crystal, space group, case, theory, remark, result
Ca2Ge3O8, "P21/c, No. 14", "arsenic substituting for germanium (As_{Ge}), under the most favorable growth conditions for the defect", ML-r2SCAN with HSE06 band edges, further charges may be stable, defect formation enthalpy with the Fermi energy at midgap 0.3 eV
Zr2Ag3TeSn4, "P-4m2, No. 115", -, ML-DFT (r2SCAN), -, K0 82 GPa
RaTiF6, "R-3m, No. 166", -, ML-DFT (r2SCAN), -, G-modulus 24 GPa
Sr2B2O5(001) with a NbGe2(10-10) overlayer, -, -, ML-r2SCAN+rVV10, this method failed a lab check, W_sep 1.2 J/m²
"amorphous tantalum silicon hafnium oxide (Si/(Ta+Si+Hf) = 0.32, Hf/(Ta+Si+Hf) = 0.11)", -, -, ML-r2SCAN+rVV10, a learned potential made the glass, density 6.0 g/cc
YOF, "Fddd, No. 70", "neutral oxygen vacancy (V_{O}), oxygen-rich environment", ML-DFT (r2SCAN), -, defect formation energy 7.0 eV
GeTeS(101), "I-42d, No. 122", from the bulk band edges, ML-r2SCAN+rVV10, -, ionization potential 5.6 eV
MnPt3Al4, "P4/mmm, No. 123", -, ML-DFT (r2SCAN), -, K0 168 GPa
Ba2GeO4, P21/c, N on Ge's site, ML-hybrid DFT (HSE06), further charges may be stable, (+/0) charge transition level above the VBM 3.0 eV
"β-Al0.75Ga1.25O3/β-Al0.75In0.25GaO3, strained to β-Al0.25Ga1.75O3 (010)", -, -, an ML model of a dielectric-dependent hybrid+SOC, this method failed a lab check, conduction band lineup (β-Al0.75In0.25GaO3 measured from β-Al0.75Ga1.25O3) -0.3 eV
"PbSn0.5Ti0.5O3/SrZrO3, strained to LaAl0.5Y0.5O3 (001)", -, -, an ML model of a dielectric-dependent hybrid+SOC, this method failed a lab check, valence band lineup (PbSn0.5Ti0.5O3 measured from SrZrO3) 1.2 eV
Fe(110) on PdSi(011), -, -, ML-r2SCAN+rVV10, this method failed a lab check, W_sep 3.5 J/m²